Estimated by a model fitted to DFT

[ML-predicted r2SCAN+rVV10] Cmcm ScGe(001) on Fm-3m Cu(110): work of interfacial separation = 2.52 J/m2